{"compound": "V₂NCl", "space_group": "I4₁/amd, #141", "method": "ML-r²SCAN", "imaginary dielectric function ε2 (interband only) at 0.75 eV": 22.6}
{"compound": "Mg3NiZn", "space_group": "Cmcm", "method": "ML-r²SCAN", "imaginary dielectric function ε2 (interband only) at 0.75 eV": 52}
{"compound": "ordered Mg₀.₂₅Zn₀.₇₅Ag", "space_group": "Im3̄m, #229", "method": "ML-r²SCAN", "imaginary dielectric function ε2 (interband only) at 0.75 eV": 8.3}
{"compound": "LiPdAs", "space_group": "P6̄2m, #189", "method": "ML-r²SCAN", "imaginary dielectric function ε2 (interband only) at 0.75 eV": 35.8}
{"compound": "Pr₆Mg₂₃Sb", "space_group": "P6̄m2, #187", "method": "ML-r²SCAN", "imaginary dielectric function ε2 (interband only) at 0.75 eV": 65}
{"compound": "Pd₅Ge", "space_group": "R32, #155", "method": "ML-r²SCAN", "imaginary dielectric function ε2 (interband only) at 0.75 eV": 61}
{"compound": "Au8Ga", "space_group": "I4/mmm", "method": "ML-r²SCAN", "imaginary dielectric function ε2 (interband only) at 0.75 eV": 45.2}
{"compound": "Ti16Cr6P9H4C11", "space_group": "C2/c", "method": "ML-r²SCAN", "imaginary dielectric function ε2 (interband only) at 0.75 eV": 38.7}
{"compound": "Ta4Nb8Bi9N3", "space_group": "Cmmm", "method": "ML-r²SCAN", "imaginary dielectric function ε2 (interband only) at 0.75 eV": 37.8}
{"compound": "BaAs7O12", "space_group": "Im-3", "method": "ML-r2SCAN+U", "imaginary dielectric function ε2 (interband only) at 0.75 eV": 1.33}
{"compound": "Sc₆Ru₇Al₁₆", "space_group": "Fm3̄m, #225", "method": "ML-r²SCAN", "imaginary dielectric function ε2 (interband only) at 0.75 eV": 57}
{"compound": "Zr3Ni2Rh4", "space_group": "P-62m", "method": "ML-r²SCAN", "imaginary dielectric function ε2 (interband only) at 0.75 eV": 48.5}
{"compound": "MnIr₄", "space_group": "Cmcm, #63", "method": "ML-r²SCAN", "imaginary dielectric function ε2 (interband only) at 0.75 eV": 107}
{"compound": "Ni2H", "space_group": "C2/m", "method": "ML-r²SCAN", "imaginary dielectric function ε2 (interband only) at 0.75 eV": 54}
{"compound": "PdSnSe₂", "space_group": "C2/m, #12", "method": "ML-r2SCAN+rVV10", "imaginary dielectric function ε2 (interband only) at 0.75 eV": 21.4}
{"compound": "LaYAuPt", "space_group": "Amm2, #38", "method": "ML-r²SCAN", "imaginary dielectric function ε2 (interband only) at 0.75 eV": 46.9}